{"compound": "Ho2Ag2Sn", "space_group": "P4/mbm", "system": "(201) surface", "method": "an ML model of the study of adsorption in HSE06+D4 (starting from r2SCAN's structures)", "hydrogen adsorption energy E_ads at the HSE06-D4 level [eV]": -0.86}
{"compound": "Fm-3m SrSe(100) on Fd-3m Si(110)", "method": "ML-r2SCAN+rVV10", "remark": "this method failed a lab check", "ideal work of separation [J/m²]": 0.58}
{"compound": "MoOs", "space_group": "I41/amd", "method": "ML-r2SCAN, quasi-harmonic to first order", "direction-averaged linear expansion coefficient α_L(300 K) computed with the r2SCAN functional [ppm/K]": 5.9}
{"compound": "P", "space_group": "Fm-3m, #225", "system": "isolated Al solute atom", "method": "ML-r²SCAN", "solution energy E_sol (elemental solute reference) [eV]": -0.63}
{"compound": "Sm2Ga3NiS4", "space_group": "P63mc", "method": "ML-r²SCAN", "G-modulus [GPa]": 40.1}
{"compound": "crystalline Nb3VN4 on a-Al2O3, with 2 O/nm² at the interface", "method": "ML-r²SCAN", "remark": "a learned potential made the glass; this method failed a lab check", "metal gate effective work function [eV]": 4.47}
{"compound": "GdScBrCl2", "space_group": "C2/m", "method": "ML-r2SCAN+rVV10", "hole eff. mass [m0]": 6.7}
{"compound": "Te54Ge26S20 glass", "method": "ML-r2SCAN+rVV10", "remark": "a learned potential made the glass", "elastic modulus (E) [GPa]": 19.6}